Neural-network predictions for known or invented materials:

Crystal & Symmetry & Case & Method & Remark & Result \\
\hline
tetragonal FeBaGe4O10 & P4/ncc & neutral V_O, under oxygen-rich conditions & ML-r2SCAN+U & - & energy of formation 3.4 eV \\
CaCd3TeSe6 & P-43m & - & ML-r2SCAN+rVV10 & - & mh* 0.9 mₑ \\
orthorhombic Pd18Ti10Sc5 & Cmmm & - & ML-r2SCAN meta-GGA & - & mean linear CTE at 300 K 11 10⁻⁶/K \\
tetragonal AgIr3(201) & P4/mbm & - & ML-r2SCAN meta-GGA & - & work function 5.1 eV \\
interface between CuPd(110) and B-terminated TiB2(0001) (aluminium diboride type) & - & - & ML-r2SCAN+rVV10 & this method failed a lab check & separation work 4.2 J m⁻² \\
monoclinic Mo2ZnO7 & P2_1/c & Cl_i & an ML model of the study of a defect (r2SCAN, against HSE06's band edges) & further charges may be stable & defect formation energy for a midgap Fermi level, minimized over the allowed atomic chemical potentials 2.2 eV \\
K2TeBr2Cl4 & C2 & - & ML-r2SCAN+rVV10 & - & me* 0.8 mₑ \\
amorphous Ta53Ca25B14Co8 oxide & - & - & ML-r2SCAN with HSE06's shift & a learned potential made the glass; this method failed a lab check & predicted Tauc-plot optical bandgap 4.7 eV \\
I4/mmm Sr2ZnN2(001) on Pbam Y4C5(010) & - & - & ML-r2SCAN+rVV10 & this method failed a lab check & ideal work of separation (W_sep) 1.6 J m⁻² \\
monoclinic LaCaGe3 & P2_1/c & - & ML-r2SCAN meta-GGA & - & ΔEf -0.7 eV per atom \\
a-ZrO2 with a HfY3 overlayer & - & - & ML-r2SCAN meta-GGA & a learned potential made the glass & work of adhesion Wad for rigid separation 4.7 J m⁻² \\
tetragonal CuCo5Ti4 & P4/mmm & - & ML-r2SCAN meta-GGA & - & bulk modulus B0 162 GPa \\
tetragonal GaSr2O3Cl & P4/nmm & - & ML-r2SCANh & - & high-frequency relative permittivity 3.4 \\
orthorhombic MgSn2O3 & Pmmn & - & ML-r2SCAN+U+rVV10, with HSE06's ε∞ & - & static k value 14 \\
tetragonal CaZrAs2O8 & I-4m2 & - & ML-r2SCAN meta-GGA & - & me* 0.7 mₑ \\
tetragonal NiAg4F6 & P4/mnc & - & ML-HSE06 hybrid DFT & - & predicted energy gap 2.4 eV \\